a-Si₁₂Te₇S₈₁ (at.%) by ML-r2SCAN+D3 (remark: a learned potential made the glass) => formation energy -0.2 eV per atom
Mg₄Ti₃AlGe₆O₂₂ [P6₃, no. 173], neutral vacant Ti site, in the titanium-rich limit by ML-DFT (r2SCAN) => ΔE_f 3.8 eV
monolayer Sb2Te3 on 1T-TaSe2 by ML-r2SCAN+rVV10 with HSE06 band edges (remark: this method failed a lab check) => n-type SBH 0.4 eV
UCuSe₃S [P2₁/m, no. 11] by ML-DFT (r2SCAN) (remark: without LO-TO splitting) => highest optical phonon frequency at Γ 334 cm-1
1L-PtS₂/arsenic(0001) by ML-r2SCAN+rVV10 => unrelaxed work of adhesion 0.3 J/m2
Fr₄Mg₃H₁₀ [Cmce, no. 64] by ML-DFT (r2SCAN) (remark: without LO-TO splitting) => highest optical phonon frequency at Γ 1307 cm-1
CdIn₂SeTe₃ [Imm2, no. 44] by ML-DFT (r2SCAN) => formation energy -0.6 eV per atom
Zn4MgRh [C2/c] by ML-DFT (r2SCAN) => plasma energy 4.5 eV
Ac₂TaMn₂SbO₁₂ [R3, no. 146] by ML-PBE0 => low-frequency dielectric constant 19
Mn₂FeCr₃S₈ [R3̄m, no. 166], neutral vacant S site, in the sulfur-rich limit by ML-r2SCAN+U => ΔE_f 3.2 eV
Pb₃Al₂Si₄ [Cmcm, no. 63], neutral vacant Pb site, in the lead-rich limit by ML-DFT (r2SCAN) => ΔE_f 1.1 eV
Rh₃RuO₆ [R3, no. 146], N dopant on an O site by ML-hybrid DFT (HSE06) (remark: further charges may be stable) => transition level ε(0/−) measured from the VBM 0.9 eV